Within ML-r²SCAN, Sn₂GaAl₄ (R3̄m) is found to have a cohesive energy with spin-orbit coupling of 3.13 eV/atom.

Bi₄Nd₅Te (P4₂/mcm) was studied in ML-r2SCAN+rVV10, where its cohesive energy with spin-orbit coupling equals 4.45 eV/atom.

Within ML-r2SCAN+rVV10, Sn₃Ge₈Te₈As₄S₆ (I4̄m2) is found to have a cohesive energy with spin-orbit coupling of 3.24 eV/atom.

Within ML-r²SCAN, Zn₅PtMg (P4/mmm) is found to have a cohesive energy with spin-orbit coupling of 2.22 eV/atom.

ScV7N8 (Fm-3m) was studied in ML-r²SCAN, where its cohesive energy with spin-orbit coupling equals 6.00 eV/atom.

Within ML-r²SCAN, Pd₄Ir₂Cu₂Zn₃₃ (I4₁/amd) is found to have a cohesive energy with spin-orbit coupling of 2.31 eV/atom.

InNiCoMn (F4̄3m) was studied in ML-r²SCAN, where its cohesive energy with spin-orbit coupling equals 3.84 eV/atom.

IrTlRb₂Cl₆ (Fm3̄m) was studied in ML-r2SCAN+rVV10, where its cohesive energy with spin-orbit coupling equals 3.24 eV/atom.